Estimated by a model fitted to DFT

{"formula": "sphalerite ZnTe", "case": "Ge_Zn-Y_Zn", "xc": "ML-HSE06 hybrid DFT", "binding energy (Ge_Zn^•• + Y_Zn^• -> (Ge_Zn–Y_Zn)^•••, positive = bound) [eV]": -0.44}
{"formula": "sapphire (Al2O3)", "case": "Ge_Al-Na_Al", "xc": "ML-predicted HSE06 hybrid DFT", "remark": "shallow levels aren't counted", "trap level Et − Ev (−1/−3) [eV]": 6.47}